| crystal | symmetry | system | method | valence band maximum below the vacuum level [eV] |
|---|---|---|---|---|
| (011) CoSnF6 surface | No. 59 | from the bulk band edges | ML-HSE06 | 9.15 |
| CaCu2O2 | I41/amd | (100) surface, from the bulk band edges | ML-r2SCAN | 3.83 |
| (110) C3H8ON2 surface | No. 43 | from the bulk band edges | ML-HSE06 | 6.47 |
| (120) FrP7 surface | No. 57 | from the bulk band edges | ML-HSE06 | 4.69 |
| Fe2Mo3O12 (iron(III) molybdate) | No. 14 | (001) slab, from the bulk band edges | ML-r2SCAN | 8.80 |
| AlSb | Cm | (20-1) surface, from the bulk band edges | ML-HSE06 | 5.10 |
| (110) RbScP2S6 surface | No. 43 | from the bulk band edges | ML-HSE06 | 6.86 |
| (22-1) NaPbF5 surface | No. 15 | from the bulk band edges | ML-r2SCAN | 10.04 |